ML estimates (not simulated directly):

Crystal, Symmetry, Case, Method, Defect formation energy E_form of a closely spaced antisite pair [eV]
chalcopyrite BCuTe2, -, "Cu_Te + Te_Cu antisite pair, charge: 0", ML-r²SCAN, 3.53
Ca2Lu3N4, "P-3m1, #164", "Lu_Ca + Ca_Lu antisite pair, charge: 0", ML-r²SCAN, 0.67